Task: estimate the ML-r2SCAN with HSE06 band edges result for a RhIn contact to Ga2AsP(110) (remark: this method failed a lab check).
Answer: ΦBn 1.16 eV